Estimates for ideal, clean interfaces

1. tetragonal MnAl(001)/hexagonal LaCu₂(0001) interface: estimated r2SCAN+rVV10 separation work 2.98 J/m²